# Predictions of a model fitted to DFT for possibly hypothetical materials (not simulated directly)

ZrLaLuHfOx glass (Zr:La:Lu:Hf = 58:19:17:6) / ML-r2SCAN (remark: a learned potential made the glass) / low-frequency dielectric constant 22.3
NbGeGaOx glass (Nb:Ge:Ga = 69:23:8) / ML-r2SCAN (remark: a learned potential made the glass) / low-frequency dielectric constant 16.0
Ca-Si-O-N glass (cation ratio Ca:Si = 59:41, N/(N+O) = 0.34) / ML-r2SCAN (remark: a learned potential made the glass) / low-frequency dielectric constant 12.1
AlNbHfOx glass (Al:Nb:Hf = 62:26:12) / ML-r2SCAN (remark: a learned potential made the glass) / low-frequency dielectric constant 13.5
amorphous Ge69In28Al3 oxide / ML-r2SCAN (remark: a learned potential made the glass) / low-frequency dielectric constant 9.6
Y-La-Si-O-N glass (cation ratio Y:La:Si = 59:34:7, N/(N+O) = 0.11) / ML-r2SCAN (remark: a learned potential made the glass) / low-frequency dielectric constant 21.4
SiGeNaOx glass (Si:Ge:Na = 48:30:22) / ML-r2SCAN (remark: a learned potential made the glass) / low-frequency dielectric constant 5.65
La–Si–Te glass (9 at.% La, 87 at.% Si and 4 at.% Te) / ML-r2SCAN (remark: a learned potential made the glass) / low-frequency dielectric constant 16.5